# Output of a DFT surrogate for materials that may not exist (not first-principles results)

KFr2IF6 (space group I4/mmm); ML-DFT (r2SCAN); electron mass (in the ab plane): 1.89 m_e
CuIn5Se4S4 (space group P-42m); ML-r²SCAN+rVV10; electron mass (in the ab plane): 0.152 m_e
Ag3PoS3Cl (space group R3m); ML-r²SCAN+rVV10; electron mass (in the ab plane): 0.40 m_e
YCrTeO6 (space group P-31c); ML-r²SCAN+U; electron mass (in the ab plane): 1.02 m_e
TbCeH2Cl4 (space group P-6m2); ML-r²SCAN+rVV10; electron mass (in the ab plane): 27.0 m_e
Gd3SeBr4Cl3 (space group P3m1); ML-r²SCAN+rVV10; electron mass (in the ab plane): 24.7 m_e
AgTl5F8 (space group R-3m); ML-DFT (r2SCAN); electron mass (in the ab plane): 1.18 m_e
CsCrW2O8 (space group P-3); ML-r²SCAN+U; electron mass (in the ab plane): 3.4 m_e
Bi2LaO4Br (space group P3); ML-DFT (r2SCAN); electron mass (in the ab plane): 0.37 m_e
Lu2MgTe4 (space group I-4); ML-r²SCAN+rVV10; electron mass (in the ab plane): 0.48 m_e
In4V2TlNa3O14 (space group P-3m1); ML-DFT (r2SCAN); electron mass (in the ab plane): 0.59 m_e
Ag3CsS2 (space group P-3m1); ML-r²SCAN+rVV10; electron mass (in the ab plane): 0.42 m_e
Ra2TeSe (space group R-3m); ML-r²SCAN+rVV10; electron mass (in the ab plane): 0.40 m_e
GdK3P2 (space group P-3m1); ML-DFT (r2SCAN); electron mass (in the ab plane): 0.66 m_e
PbCdB2O6 (space group R-3); ML-DFT (r2SCAN); electron mass (in the ab plane): 0.53 m_e
CdPtTeO6 (space group P-31c); ML-DFT (r2SCAN); electron mass (in the ab plane): 0.36 m_e
BaCaCu2O4 (space group I4/mmm); ML-DFT (r2SCAN); electron mass (in the ab plane): 0.51 m_e
Ag3Rb3Sb2 (space group R-3m); ML-r²SCAN+rVV10; electron mass (in the ab plane): 0.283 m_e
BeBaOTe (space group P63mc); ML-r²SCAN+rVV10; electron mass (in the ab plane): 0.44 m_e
MgSiTiO4 (space group P4122); ML-r²SCAN+U; electron mass (in the ab plane): 3.0 m_e
LaSbS3 (space group R3m); ML-r²SCAN+rVV10; electron mass (in the ab plane): 0.65 m_e
In3AlSc2K6O12 (space group P-3m1); ML-DFT (r2SCAN); electron mass (in the ab plane): 0.43 m_e
BaZn3B2O6F2 (space group P-3); ML-DFT (r2SCAN); electron mass (in the ab plane): 0.45 m_e
In2RaAs2O7 (space group R32); ML-DFT (r2SCAN); electron mass (in the ab plane): 0.84 m_e
GdNaSe2 (space group R-3m); ML-DFT (r2SCAN); electron mass (in the ab plane): 0.53 m_e
BaMnF6 (space group R-3); ML-r²SCAN+U; electron mass (in the ab plane): 6.3 m_e
Rb2BaP4O12 (space group I-4); ML-DFT (r2SCAN); electron mass (in the ab plane): 0.52 m_e
In4RbK3F16 (space group P31); ML-DFT (r2SCAN); electron mass (in the ab plane): 0.62 m_e
CsNaH2 (space group R-3m); ML-r²SCAN+rVV10; electron mass (in the ab plane): 0.51 m_e
AlLiPo2 (space group P-3m1); ML-r²SCAN+rVV10; electron mass (in the ab plane): 0.168 m_e
CuPuF6 (space group R-3); ML-DFT (r2SCAN); electron mass (in the ab plane): 7.6 m_e
LaCdAcO6 (space group P312); ML-DFT (r2SCAN); electron mass (in the ab plane): 1.06 m_e